Machine-learning estimates, not calculations

Formula  Symmetry  System  Method  Remark  Result
rutile SnO2  P42/mnm  vacancy of O next to interstitial Be  surrogate HSE06 hybrid DFT  shallow levels aren't counted  transition level (4+/2+) above Ev 1.5 eV
monoclinic hafnium dioxide  -  Sc at the Hf position adjacent to Si at the Hf position  ML-estimated HSE06 hybrid DFT  shallow levels aren't counted  donor level (+/0) above Ev 0.5 eV
B1 magnesium monoxide  -  P at the Mg position adjacent to interstitial Mn  estimated HSE06 hybrid DFT  shallow levels aren't counted  transition level (6+/5+) above Ev 0.85 eV
gallium(III) antimonide-I  -  C at the Sb position adjacent to a Ga antisite on the Sb site  ML-HSE06 hybrid DFT  shallow levels aren't counted  triple acceptor level (2−/3−) above Ev 0.46 eV